GaP2O6 in Fdd2 by ML-r2SCAN and r2SCAN+rVV10 -> ionic contribution to the dielectric constant 3.34
Be2 Bi2 S1 Se6 Sn2 in Pmn21 by ML-r2SCAN -> ionic contribution to the dielectric constant 28.2